Estimates, from a fitted model

Columns: ML-estimated band gap [electron volts]; ML-estimated fusion temperature [kelvins]; ML-estimated Debye temperature [kelvins]
Y₂SeO₂: 3.7 2341 415
Nd₄(GeSe₄)₃: 1.5 1337 225
K₃Ce₀.₀₂Y₀.₉₈P₂O₈: 7.6 1599 423
Ce₃Mg₃ScAg₃P₇: 0.74 1551 302
Mg₀.₉₅Mn₀.₀₅WO₄: 3.6 1647 455
K₂ScP₂S₇: 2.5 989 237
KCd₀.₂₅Hg₀.₇₅CO₃F: 4.3 957 258
KSc0.95In0.05Se2O6: 5.1 1147 303
Cu₂CdGe₀.₆₃Sn₀.₃₇Se₄: 1.1 1039 228
Ba8Al10Bi12O41: 3.3 1446 291
BCdNaO₃: 4.0 1363 381
ScNbS4: 1.4 1529 307
Cu₁.₇₄Ag₀.₂₆ZnSnSe₄: 1.0 1090 241
Li₁.₉₅Na₀.₀₅Mn₂O₃: 3.8 1564 541
CsSnCl2N [Pm-3m]: 2.7 738 192
BaPdSH [P4/nmm]: 1.9 1190 231
Na₃LaCl₆ [No. 225]: 6.5 869 232
Rb3Cs2Se11: 1.8 721 136
Be₂.₉Cd₀.₁As₂: 1.3 1695 442
Ge₀.₅Mn₀.₅Br₄: 2.6 409 114
Bi₀.₄₁As₁.₅₉Se₂.₇₃S₀.₂₇: 1.3 715 183
CuIn₀.₉₂Al₀.₀₈Se₂: 1.1 1223 225
RbYW₃S₈: 1.1 1645 236
HfTl₇Ga₃S₁₃: 2.1 901 157